Estimated by a model fitted to DFT

* TaNi₂(110) [I4/mmm]/Ti₂O(101̄0) [P3̄m1] interface: ML-predicted r2SCAN+rVV10 work of separation 4.8 J/m²
* ErMg(111) [Pm3̄m]/LaSb(100) [Fm3̄m] interface: ML-predicted r2SCAN+rVV10 work of separation 1.6 J/m²
* HoMg(110) [Pm3̄m]/GaSb(110) [F4̄3m] interface: ML-predicted r2SCAN+rVV10 (remark: this method failed a lab check: work of separation) work of separation 1.9 J/m²
* ZrW₂(100) [Fd3̄m]/LaRh₂(100) [Fd3̄m] interface: ML-predicted r2SCAN+rVV10 work of separation 5.3 J/m²
* Zr₂Ni(110) [I4/mcm]/PdCu₃(100) [Pm3̄m] interface: ML-predicted r2SCAN+rVV10 work of separation 3.9 J/m²
* TiSi₂(010) [Cmcm]/Pt₂Si(101) [I4/mmm] interface: ML-predicted r2SCAN+rVV10 work of separation 3.5 J/m²
* Cmcm Pd3S(110) on P63/mmc Hf(10-11): ML-predicted r2SCAN+rVV10 work of separation 4.6 J/m²
* Rh(100) [Fm3̄m]/SrF₂(110) [Fm3̄m] interface: ML-predicted r2SCAN+rVV10 (remark: this method failed a lab check: work of separation) work of separation 0.6 J/m²
* C40-structured TaSi₂(101̄1) with a Sr(001) overlayer: ML-predicted r2SCAN+rVV10 (remark: this method has passed no lab check, and failed one on pairs that react) work of separation 1.9 J/m²
* Zr₅Ge₃(0001) [P6₃/mcm]/TiB₂(0001) [P6/mmm] interface: ML-predicted r2SCAN+rVV10 work of separation 4.8 J/m²
* HfO₂(001) [P4₂/nmc]/RbCaF₃(110) [Pm3̄m] interface: ML-predicted r2SCAN+rVV10 work of separation 1.3 J/m²
* Pt(100) [Fm3̄m]/BeTe(111)B [F4̄3m] interface: ML-predicted r2SCAN+rVV10 (remark: this method failed a lab check: work of separation) work of separation 2.4 J/m²
* Pt₂B(101̄0) [P6₃/mmc]/CuAl(001) [C2/m] interface: ML-predicted r2SCAN+rVV10 work of separation 3.2 J/m²
* Pm-3m PdCu3(100) on Fd-3m LuIr2(100): ML-predicted r2SCAN+rVV10 work of separation 4 J/m²
* Ti₂AlC(0001) [P6₃/mmc]/CuBSe₂(110) [I4̄2d] interface: ML-predicted r2SCAN+rVV10 (remark: this method failed a lab check: work of separation) work of separation 2.9 J/m²
* Be(101̄1) [P6₃/mmc]/YbIn(110) [Pm3̄m] interface: ML-predicted r2SCAN+rVV10 work of separation 2.2 J/m²
* Cmcm FeAl6(001) on P63/mmc Tm(0001): ML-predicted r2SCAN+rVV10 work of separation 3.1 J/m²
* Mo₃B₂(100) [P4/mbm]/V₃Si(110) [Pm3̄n] interface: ML-predicted r2SCAN+rVV10 work of separation 5.5 J/m²
* CaSnO₃(0001) [R3̄]/BaPdS₂(110) [Cmcm] interface: ML-predicted r2SCAN+rVV10 work of separation 0.7 J/m²
* MgPd(100) [Pm3̄m]/LiC(011) [Immm] interface: ML-predicted r2SCAN+rVV10 (remark: this method failed a lab check: work of separation) work of separation 1.7 J/m²
* I4/mmm Y2BiO2(101) on Fm-3m ZrB12(100): ML-predicted r2SCAN+rVV10 work of separation 1.7 J/m²
* Ti(101̄0) [P6₃/mmc]/BP(100) [F4̄3m] interface: ML-predicted r2SCAN+rVV10 (remark: this method failed a lab check: work of separation) work of separation 5 J/m²
* LuS(100) [Fm3̄m]/ZnGa₂S₄(100) [I4̄] interface: ML-predicted r2SCAN+rVV10 (remark: this method failed a lab check: work of separation) work of separation 1.2 J/m²
* N-terminated ε-Fe2N-structured Ta₂N(0001) with a Ni(001) overlayer: ML-predicted r2SCAN+rVV10 (remark: this method has passed no lab check, and failed one on pairs that react) work of separation 3.2 J/m²